According to ML-r²SCAN+rVV10 with HSE06 band edges, interstitial H in CsCdSb (P2<sub>1</sub>) (in the growth that favours it most) (remark: further charges may be stable) has a defect formation energy with E<sub>F</sub> halfway between the VBM and CBM of 1.24 eV.
According to ML-HSE06 + spin-orbit coupling, the InAs<sub>0.25</sub>P<sub>0.75</sub>/GaAs heterojunction on GaAs(001) (remark: this method failed a lab check) has a valence-band offset (InAs<sub>0.25</sub>P<sub>0.75</sub> minus GaAs) of -0.09 eV.
At the ML-HSE06 level, LaWBO<sub>6</sub> (P2<sub>1</sub>) shows an estimated E<sub>g</sub> of 5.35 eV.
At the ML-r²SCAN+rVV10 with HSE06 band edges level, C2/c Ta6S(10-1) on Imm2 SrSi6N8(100) (remark: this method failed a lab check) shows an n-type barrier height of 1.59 eV.
According to ML-r²SCAN+rVV10 with HSE06 band edges, Y<sub>2</sub>SiO<sub>5</sub> (10-1) [C2/c] contacted by VB (010) [Cmcm] (remark: this method failed a lab check) has an n-type barrier height of 1.67 eV.
According to ML-r²SCAN, amorphous Al77Ge13P7Si3 oxide (remark: a learned potential made the glass) has an ε(0) of 8.0.
According to ML-r²SCAN with HSE06's shift, amorphous Bi68Ta32 oxide (remark: a learned potential made the glass; this method failed a lab check) has an estimated Tauc gap energy E<sub>T</sub> of 3.65 eV.
At the ML model of the study of adsorption in HSE06+D4 (starting from r²SCAN's structures) level, the (110) surface of Zn2RhAg (P4/mmm) shows an oxygen adsorption energy E<sub>ads</sub> at the HSE06-D4 level of 0.88 eV.
According to ML-r²SCAN, amorphous ZrO<sub>2</sub> with a crystalline MoNbN<sub>2</sub> overlayer (remark: a learned potential made the glass; this method failed a lab check) has an effective metal work function of 3.71 eV.
According to ML-r²SCAN+rVV10, a W<sub>5</sub>Si<sub>3</sub> (110) [I4/mcm]/MgNb<sub>2</sub>O<sub>6</sub> (010) [Pbcn] junction (remark: this method failed a lab check) has an ideal work of separation of 1.76 J m-2.
According to ML-DD-RSH-CAM, a F monovacancy in cryolite-type sodium hexafluoroindate (remark: further charges may be stable) has a (1+/0) thermodynamic transition level above the valence band edge of 8.91 eV.
At the ML-r²SCAN level, Ni3Ta on amorphous ZrO2 with 7 O/nm² between them (remark: a learned potential made the glass) shows a work of adhesion W<sub>ad</sub> for rigid separation of 3.16 J m-2.
At the ML-RPBE level, the (103) face of Li<sub>2</sub>TlPS<sub>4</sub> (I-42m) shows a ΔE_CO* (RPBE) of -0.11 eV.
According to ML-r²SCAN+rVV10, a Zr (0001) [P6<sub>3</sub>/mmc]/AgCl (100) [Fm-3m] junction (remark: this method failed a lab check) has an ideal work of separation of 2.58 J m-2.
At the ML-r²SCAN level, ordered IrBr<sub>0.5</sub>Cl<sub>2.5</sub> (Cm) shows an enthalpy of formation of -0.64 eV/atom.
At the ML-r²SCAN level, the Be<sub>4</sub>B/ZnTe (001) contact shows an areal energy density of the interface of 1.31 J m-2.
According to ML-r²SCAN, a neutral Zn monovacancy in Zr<sub>6</sub>NbZnSi<sub>4</sub> (Cmcm) (Zn-rich) has an E<sub>f</sub> of 2.10 eV.
At the ML-r²SCAN level, CsWO<sub>2</sub>(NO<sub>3</sub>)<sub>3</sub> (R-3c) shows a static dielectric constant of 5.37.
According to ML-r²SCAN+rVV10, Pt2GaSe5F (P-3m1) has an electron effective mass m* of 0.37 mₑ.
At the ML-r²SCAN+rVV10 with HSE06 band edges level, the Mg (10-10)/ML HfSe<sub>2</sub> junction (remark: this method failed a lab check) shows an n-type barrier height of 0.16 eV.
At the ML-r²SCAN level, amorphous Zn–Ge–Sn–O (21 at.% Zn, 16.1 at.% Ge, 3.2 at.% Sn and 59.7 at.% O) (remark: a learned potential made the glass) shows an ε(0) of 11.1.
According to ML-r²SCAN, a dilute Ag solute in omega-hafnium metal has a solution energy E<sub>sol</sub> (elemental solute reference) of 0.46 eV.
According to ML-r²SCAN, amorphous Zn–Sn–In–Ge–O (18.4 at.% Zn, 11.1 at.% Sn, 9 at.% In, 2.5 at.% Ge and 59 at.% O) (remark: a learned potential made the glass) has an ε(0) of 14.5.
At the ML-r²SCAN level, Ga in Ag at 450 K shows a free energy of grain boundary segregation of -0.19 eV.